Calculated results with some random noise added

Q: What does approximate hybrid DFT (HSE06) give for Y on Hf's site next to Y on Hf's site in monoclinic HfO2 (P21/c) (remark: the host may rearrange around Y_Hf–Y_Hf(+1); the host may rearrange around Y_Hf(+1))?
A: The pairing energy for Y<sub>Hf</sub><sup>0</sup> + Y<sub>Hf</sub><sup>+1</sup> → (Y<sub>Hf</sub>-Y<sub>Hf</sub>)<sup>+1</sup> (positive = bound) is 0.54 eV.